1. SrMn2F6 (space group Pbcn): ML-HSE06 estimated band gap 5.00 eV
2. ordered Sr6Sn0.75Ge0.25O8 (space group Pm-3m): ML-DD-r2SCANH with spin-orbit coupling estimated band gap 4.72 eV